Estimated by a model fitted to DFT

Compound	Space group	System	Theory	Result
alpha-quartz SiO2	P3221	complex of substitutional Na on the Si sublattice and interstitial F	surrogate HSE06	binding energy of the -3 complex -0.21 eV
β-Ga2O3	C2/m	Fe at a site normally held by Ga as a nearest neighbour of the C_i defect	ML-estimated HSE06	Fermi-level-dependent binding energy at the conduction band's bottom 0.53 eV
wurtzite GaN	-	Cd on Ga's site next to W on Ga's site	estimated HSE06	complex binding energy for total charge 0 0.64 eV
Si-I	-	Ni_i-Si_i pair	ML-estimated HSE06	binding energy of the pair in charge state +2 0.45 eV